Estimated by a model fitted to DFT

Crystal  Method  Remark  Ideal work of separation [J m⁻²]
Pnnm Zr2Se(010) on P6/mmm MgB2(10-10)  ML-predicted r2SCAN+rVV10  -  4.84
R-3m Bi4Se3(0001) on a P-3m1 titanium disulfide (0001) substrate  ML-predicted r2SCAN+rVV10  this method failed a lab check: work of separation  0.43
I4/mmm molybdenum disilicide (001) on a Fd-3m germanium(110) substrate  ML-predicted r2SCAN+rVV10  this method failed a lab check: work of separation  1.94
Cmcm CaPtO3(110) on P63mc AlN(11-20)  ML-predicted r2SCAN+rVV10  -  2.47
I4/mmm TiGa3(101) on P63/mcm Zr5Al3C(10-10)  ML-predicted r2SCAN+rVV10  -  3.13
CuZn(110)/bixbyite-type yttrium oxide (110) stack  ML-predicted r2SCAN+rVV10  this method failed a lab check: a work of adhesion's change between two substrates  1.07
Im-3m chromium(110) on an Ia-3 lutetium oxide (110) substrate  ML-predicted r2SCAN+rVV10  this method failed a lab check: work of separation  1.66
Cmcm FeAl6(001) on P21/m Ir4Si5(10-1)  ML-predicted r2SCAN+rVV10  -  2.86
Fm-3m gold(111) on a Pm-3m MgPd(110) substrate  ML-predicted r2SCAN+rVV10  -  2.74
P-3m1 CaZn2As2(10-11) on R-3 CaSnO3(01-12)  ML-predicted r2SCAN+rVV10  -  0.95
Immm Ti3B4(001) on an I-42d silver gallium selenide (101) substrate  ML-predicted r2SCAN+rVV10  this method failed a lab check: work of separation  2.17
Fm-3m titanium nitride (100) on a Fm-3m argon(100) substrate  ML-predicted r2SCAN+rVV10  this method failed a lab check: work of separation  0.16
Pb(001) on BeO(10−10) (wurtzite structure)  ML-predicted r2SCAN+rVV10  this method failed a lab check: a work of adhesion's change between two substrates  0.37
R-3m GST124(0001) on an I41/amd titanium dioxide (101) substrate  ML-predicted r2SCAN+rVV10  -  0.26
Pm-3n niobium-germanium(111) on a Pmn21 Cu2HgSiS4(010) substrate  ML-predicted r2SCAN+rVV10  this method failed a lab check: work of separation  2.58
Pbcn FeAl3Si2(100) on an I4/mcm titanium diantimonide (110) substrate  ML-predicted r2SCAN+rVV10  -  2.18